tetragonal Sr2MgWO6, Co_Sr defect by ML-r2SCAN with HSE06 band edges (remark: further charges may be stable) => acceptor ionization energy (-1/0) 3.47 eV
Na2MoO4 (space group Fddd), V_O defect by ML-HSE (remark: further charges may be stable) => acceptor ionization energy (-1/0) 5.58 eV
Ta2O5 (space group Fdd2), N_O defect by ML-r2SCAN with HSE06 band edges (remark: further charges may be stable) => acceptor ionization energy (-1/0) 1.77 eV
CaB4S7 (space group Pmn2_1), Li_Ca defect by ML-HSE (remark: further charges may be stable) => acceptor ionization energy (-1/0) 0.38 eV
Mg2TeO4 (space group C2/c), P_O defect by ML-HSE (remark: further charges may be stable) => acceptor ionization energy (-1/0) 2.32 eV
double perovskite La2MgGeO6, Co_Mg defect by ML-HSE (remark: further charges may be stable) => acceptor ionization energy (-1/0) 4.70 eV
AlPS4 (space group P-42c), N on S's site by ML-HSE (remark: further charges may be stable) => acceptor ionization energy (-1/0) 1.15 eV
HgPSe2S (space group P-1), N on S's site by ML-r2SCAN+rVV10 with HSE06 band edges (remark: further charges may be stable) => acceptor ionization energy (-1/0) 0.43 eV
AlCdInS4 (space group Imma), Ag_Al defect by ML-r2SCAN+rVV10 with HSE06 band edges (remark: further charges may be stable) => acceptor ionization energy (-1/0) 0.88 eV
NaSi (space group C2/c), Al on Si's site by ML-HSE (remark: further charges may be stable) => acceptor ionization energy (-1/0) 0.68 eV
YSeF (space group P6_3/mmc), Mg_Y defect by ML-HSE (remark: further charges may be stable) => acceptor ionization energy (-1/0) 0.30 eV
LuInF6 (space group P2_1/m), F_i defect by ML-HSE (remark: further charges may be stable) => acceptor ionization energy (-1/0) 2.12 eV
AgGaS2 (space group I-42d), V_S defect by ML-r2SCAN with HSE06 band edges (remark: further charges may be stable) => acceptor ionization energy (-1/0) 1.85 eV
SnS2 (space group P-3m1), Fe on Sn's site by ML-HSE (remark: further charges may be stable) => acceptor ionization energy (-1/0) 1.32 eV
GaSbSeS2 (space group Cmc2_1), Se_S defect by ML-HSE (remark: further charges may be stable) => acceptor ionization energy (-1/0) 1.92 eV
Be3ZnTe4 (space group P-43m), Zn_Te defect by ML-HSE (remark: further charges may be stable) => acceptor ionization energy (-1/0) 1.61 eV